Please note that all values here are machine-learned estimates of the indicated method's results, not actual calculations or measurements. Some random noise has been added.

Q: What is the ML-estimated DFT-HSE06 attachment energy (one extra neutral interstitial joining a neutral cluster, positive if bound) for a complex of one vacancy and one Sb on adjoining lattice sites in diamond cubic Si (Fd-3m) with one B atom in an interstitial position attached? A: 6.5 eV.
ML-estimated DFT-HSE06 puts the pairing energy for neutral defects (energy cost of separating the pair) for Cl at a substitutional site neighboring B at a substitutional site in diamond cubic silicon at 1.7 eV.
Question: For a cluster of one P and one B substituted next to a vacancy in Si-I, what is the total binding energy (fully separated minus clustered, neutral charge states throughout) in ML-estimated DFT-HSE06? Answer: 2.35 eV.
Note on a vacant site bordered by one C and three As in substitutional positions in diamond-cubic Ge (Fd-3m) (remark: all defects neutral): total vacancy-dopant binding energy with ML-estimated DFT-HSE06 is about 4.7 eV.
